According to ML-HSE06, phosphorus incorporated on the zinc sublattice (PZn) in LiCd2Zn2AlS6 [P2_1, no. 4] (remark: further charges may be stable) has a donor level (+1/0) above Ev of 2.31 eV.

At the ML-r2SCAN level, amorphous Si60Mg29B11 oxynitride with 38% N (remark: a learned potential made the glass) shows a static dielectric constant of 7.37.

At the ML-r2SCAN level, the KNaGeO3 (010) surface [Pna2_1, no. 33] shows an ionization potential (IP) of 3.95 eV.

According to ML-r2SCAN, Pb3Mo on amorphous SiO2 (remark: a learned potential made the glass; this method failed a lab check) has an effective work function (EWF) of 3.93 eV.

At the ML-r²SCAN+rVV10 with HSE06 band edges level, monolayer α-In2Se3 (tetrahedral In down) on Os(0001) (remark: this method failed a lab check) shows an n-type SBH of 0.13 eV.

At the ML-r²SCAN+rVV10 with HSE06 band edges level, a film of SrTl(100) on HoAuSn(110) (remark: this method failed a lab check; 4f levels left out) shows an n-type SBH of 0.14 eV.

At the ML-RPBE level, the CaAg2BiSb (201) surface [P4/nmm, no. 129] shows a DFT-RPBE CH3 adsorption energy of 0.97 eV.

At the ML-PBEsol level, LaRhInP [Cm] shows a rigidity modulus of 38.2 GPa.

At the ML-r²SCAN with HSE06's shift level, indium-antimony-tellurium-selenium glass (6 at.% In, 16 at.% Sb, 39 at.% Te and 39 at.% Se) (remark: a learned potential made the glass; this method failed a lab check) shows a predicted optical gap E_opt from Tauc extrapolation of 0.76 eV.

According to ML-r2SCAN, a neutral nitrogen vacancy (VN) in Y3TaN4 [Cmmm, no. 65] (N-rich) has a formation enthalpy of 3.78 eV.

According to ML-r2SCAN, the Ba2AcO3F3 (11-20) surface [R3, no. 146] has a γ_surf of 0.55 J/m².

At the ML-HSE06 level, boron fluoride oxide (BOF) [Cc, no. 9] shows a predicted energy gap of 9.38 eV.

According to ML-HSE06 with spin–orbit coupling, the ZnxCd1−xS (x = 0.5)/InxGa1−xAs (x = 0.3125) interface, coherently strained to (001)-oriented In0.125Al0.8125Ga0.0625As0.0625P0.9375 (remark: this method failed a lab check) has a conduction band discontinuity ΔEc (positive if higher in In0.3125Ga0.6875As) of 0.01 eV.

At the ML-HSE06 with spin–orbit coupling level, the In0.75Al0.25As0.375P0.625/Al0.5Ga0.5As0.125Sb0.875 interface, coherently strained to (001)-oriented In0.1875Al0.8125Sb (remark: this method failed a lab check) shows a conduction band discontinuity ΔEc (positive if higher in Al0.5Ga0.5As0.125Sb0.875) of 0.65 eV.

At the ML-r²SCAN+rVV10 level, Fe(110) on Ta-ended TaN(10−12) (tungsten carbide structure) (remark: this method failed a lab check) shows an ideal work of separation of 4.27 J/m².

According to ML-HSE06, the C11H24BrNO2 (01-1) surface [P-1, no. 2] (from the bulk band edges) has an ionization potential (IP) of 6.24 eV.

According to ML-r²SCAN+U+rVV10, Cr2OCl4 [C2/m, no. 12] has a predicted energy gap of 2.27 eV.

According to ML-r²SCAN+rVV10, As2IrRhSe4S4 [P2_1, no. 4] has a rigidity modulus of 29.1 GPa.

At the ML-r²SCAN with HSE06 band edges level, Hf5Ge3 on Ge(111) (remark: this method failed a lab check) shows an n-type SBH of 0.55 eV.

At the ML-HSE06 level, the GaGeO3 (2-1-12) surface [P-31m, no. 162] (from the bulk band edges) shows an ionization potential (IP) of 7.62 eV.

According to ML-r2SCAN, CoFe4S8 [P6_3/mmc, no. 194] has a predicted energy gap of 0.00 eV.

At the ML-r²SCAN+rVV10 with HSE06 band edges level, the LuNbO4(010)/Si(110) heterojunction shows a valence band discontinuity ΔEv (positive if higher in LuNbO4) of -4.04 eV.

According to an ML model of a dielectric-dependent hybrid with spin–orbit coupling, NaTaO3/La0.5Bi0.5Al0.25In0.75O3 on BaSnO3(001) (remark: this method failed a lab check) has a valence band discontinuity ΔEv (positive if higher in NaTaO3) of -0.49 eV.

At the ML-r2SCAN level, Sc5RuCu4 [P4/mmm] shows an unscreened plasma frequency of 4.78 eV.

According to ML-r2SCAN, DyCu6Ag3GeAu6 [Amm2, no. 38] has an intrinsic resistivity at 300 K of 16.0 μΩ-cm.

According to ML-r2SCAN, the Si(111)–Zr5Pb3 interface, with interfacial H has a γ_int of -0.13 J/m².

At the ML-r²SCAN+D3 level, amorphous Si26Ga18Te49S7 (remark: a learned potential made the glass) shows a formation energy E_f of -0.16 eV per atom.

At the ML-r2SCAN level, the Ga2AsSb(001)–ZrRu interface shows a γ_int of 0.58 J/m².

According to ML-r2SCAN, BaLaGaO4 [P-1] (at 300 K) has an isotopically pure lattice thermal conductivity of 1.72 W/m·K.

According to ML-r2SCAN, the Y6UO12 (0001) surface [R-3, no. 148] has an ionization potential (IP) of 6.06 eV.

According to ML-r²SCAN+rVV10 with HSE06 band edges, the BaB2Se6(001)/Y2Ge2O7(001) heterojunction has a valence band discontinuity ΔEv (positive if higher in BaB2Se6) of 2.32 eV.

At the ML-HSE06 level, Br on S's site in BS2 [P21/c] (remark: further charges may be stable) shows a donor level (+1/0) above Ev of 1.10 eV.